Estimates, from a fitted model

For each compound: ML-estimated energy gap [eV]; ML-estimated bulk modulus B [GPa]; ML-estimated dielectric constant ε_∞; ML-estimated heat of formation [eV/atom]
SnS₀.₉₄N₀.₀₆ 1.18 32 12.5 -0.47
indium copper gold selenide In₂CuAuSe₄ 0.83 56 8.5 -0.44
calcium aluminum tungsten sulfide Ca₄Al₆WS₁₆ 3.07 39 4.64 -1.54
Sr₂ZnS₂Cu₂Se₂ 2.28 58 6.5 -1.30
BaC₀.₄Pt₃.₆P₆ 0.61 130 16.2 -0.72
Rb₄SnPb₃I₁₂ 1.53 13 5.6 -1.01
Tl₀.₆B₁.₄Mn₂O₇ 1.69 100 5.3 -1.98
KSbP₂ 1.44 21 7.9 -0.29
Na3CdSn2As2P 0.88 34 10.3 -0.38
In₀.₅₃Ga₀.₃₇Al₀.₀₂B₀.₀₈As 0.84 70 11.7 -0.28
rubidium sodium bismuth chloride Rb₂NaBiCl₆ 3.19 19 3.09 -1.73
Y₄BrCl₃O₄ (#129) 5.96 63 3.86 -3.47
Ge₀.₁₉TePb₀.₈₁ 0.29 39 31.5 -0.32
Gd3CoInS7 1.62 64 6.4 -1.69
Ag₂MgGe₃S₈ 2.54 41 5.8 -0.58
strontium barium chromium oxide Sr₂BaCrO₆ 1.76 62 4.03 -2.74
Ca3InSb3 0.72 39 11.5 -0.91
terbium chromium oxide TbCr₂O₅ (#55) 1.91 170 5.1 -2.84
Ge0.24TePb0.76 0.32 38 31.0 -0.32
GaLiGe₃Se₈ 2.35 29 6.4 -0.56
As2Os0.7Co0.3 0.62 170 19.4 -0.29
As₄Sr₉Se₁₅ 1.90 34 5.7 -1.50
Li2Al2SiS6 4.43 36 4.26 -1.31
LaKSiSe₂S₂ 3.27 26 5.01 -1.60
Tl0.26N1.74Ga2SeS3 2.21 36 5.7 -0.37
cerium silver oxide Ce₀.₉₈Ag₀.₀₂O₂ 3.18 210 5.6 -3.75
Ge₀.₂Te₀.₁Pb₀.₈Se₀.₉ 0.39 42 20.9 -0.43
zinc aluminum gallium oxide ZnAl₁.₉₆Ga₀.₀₄O₄ 6.32 210 3.05 -3.05
zirconium titanium sulfide Zr₀.₇₉Ti₀.₂₁S₃ 1.64 45 7.2 -1.51
Rb₂S₄Zn₃ 3.82 34 4.24 -1.20
Al₂Li₂GeO₆ 6.46 100 2.72 -2.80
Bi₂Te₁.₆₆Se₁.₃₄ 0.23 40 28.0 -0.21